Estimated by a model fitted to DFT

ML-predicted r2SCAN+rVV10 predicts that cubic ScSe(100) on cubic TiRu(110) has a work per unit area to separate the interface into two free surfaces of 2.08 J m-2.

ML-predicted r2SCAN+rVV10 predicts that α-Ti₃AlC₂(0001) on B2 HoMg(100) has a work per unit area to separate the interface into two free surfaces of 2.79 J m-2.

ML-predicted r2SCAN+rVV10 gives rock-salt TbTe(100) on tetragonal MnF₂(100) (remark: this method failed a lab check: work of separation) a work per unit area to separate the interface into two free surfaces of 1.05 J m-2.

ML-predicted r2SCAN+rVV10 predicts that rhombohedral Ga₂O₃(011̄2) on orthorhombic GdAlO₃(100) has a work per unit area to separate the interface into two free surfaces of 1.72 J m-2.

ML-predicted r2SCAN+rVV10 gives P42/mnm TiO2(110) on P63mc AlN(0001)A a work per unit area to separate the interface into two free surfaces of 1.53 J m-2.

ML-predicted r2SCAN+rVV10 gives tetragonal SnO₂(100) on SiO₂(001) (I4̄2d) a work per unit area to separate the interface into two free surfaces of 1.54 J m-2.

ML-predicted r2SCAN+rVV10 gives bcc Nb(110) on hexagonal Li₃P(101̄0) (remark: this method failed a lab check: work of separation) a work per unit area to separate the interface into two free surfaces of 1.34 J m-2.

ML-predicted r2SCAN+rVV10 gives Li₂CO₃(001) (zabuyelite type) with a CuAu(101) overlayer (remark: this method failed a lab check: a work of adhesion's change between two substrates) a reversible work per unit area to separate the interface into two free surfaces of 0.49 J m-2.

ML-predicted r2SCAN+rVV10 predicts that zinc-blende BeTe(110) on rhombohedral AlF₃(101̄4) has a work per unit area to separate the interface into two free surfaces of 0.79 J m-2.

ML-predicted r2SCAN+rVV10 gives tetragonal BaSrTi₂O₆(110) [perovskite (100)] on monoclinic Ba₂ZnO₃(001) a work per unit area to separate the interface into two free surfaces of 1.88 J m-2.

ML-predicted r2SCAN+rVV10 predicts that tetragonal VNi₃(112) on C49 ZrSi₂(010) has a work per unit area to separate the interface into two free surfaces of 4.86 J m-2.

ML-predicted r2SCAN+rVV10 predicts that α-Pa(101) on tetragonal Nb₅Te₄(100) has a work per unit area to separate the interface into two free surfaces of 1.8 J m-2.

ML-predicted r2SCAN+rVV10 gives NiSi(011) (MnP type) with a Sr(111) overlayer (remark: this method has passed no lab check, and failed one on pairs that react) a reversible work per unit area to separate the interface into two free surfaces of 2.23 J m-2.

ML-predicted r2SCAN+rVV10 gives cubic Mo₃Ga(111) on cubic SrF₂(111) (remark: this method failed a lab check: work of separation) a work per unit area to separate the interface into two free surfaces of 1.46 J m-2.

ML-predicted r2SCAN+rVV10 gives hexagonal Mn₅Ge₃(101̄0) on hexagonal Nb₅N₆(101̄0) a work per unit area to separate the interface into two free surfaces of 2.73 J m-2.

ML-predicted r2SCAN+rVV10 gives bcc Ta(111) on L12 NbIr₃(111) a work per unit area to separate the interface into two free surfaces of 4.87 J m-2.

ML-predicted r2SCAN+rVV10 predicts that R-3c Cr2O3(01-12) on P42/nmc ZrO2(100) has a work per unit area to separate the interface into two free surfaces of 1.56 J m-2.

ML-predicted r2SCAN+rVV10 gives ZrO₂(101) (tetragonal zirconia structure) with a TiAl(101) overlayer (remark: this method failed a lab check: a work of adhesion's change between two substrates) a reversible work per unit area to separate the interface into two free surfaces of 1.66 J m-2.

ML-predicted r2SCAN+rVV10 gives hexagonal NbN(101̄1) on body-centered tetragonal In(001) a work per unit area to separate the interface into two free surfaces of 2.52 J m-2.

ML-predicted r2SCAN+rVV10 gives cubic Fe₄N(110) on cubic FeRh(100) a work per unit area to separate the interface into two free surfaces of 4.58 J m-2.

ML-predicted r2SCAN+rVV10 predicts that Fm-3m CoSi2(110) on Immm Ti3B4(001) has a work per unit area to separate the interface into two free surfaces of 3.69 J m-2.

ML-predicted r2SCAN+rVV10 gives P63/mmc Zr2InN(0001) on Pnnm CrB4(001) a work per unit area to separate the interface into two free surfaces of 4.66 J m-2.

ML-predicted r2SCAN+rVV10 gives bcc Mo(110) on zircon-type NbBO₄(110) (remark: this method failed a lab check: work of separation) a work per unit area to separate the interface into two free surfaces of 2.49 J m-2.

ML-predicted r2SCAN+rVV10 gives orthorhombic TiGe₂(010) on cubic InP(111)B (remark: this method failed a lab check: work of separation) a work per unit area to separate the interface into two free surfaces of 1.39 J m-2.